Estimated by a model fitted to DFT

trigonal Te(10-10) on a rhombohedral RbHoO2(10-14) substrate | ML-estimated r²SCAN+rVV10 | work per unit area to separate the interface into two free surfaces: 0.41 J/m²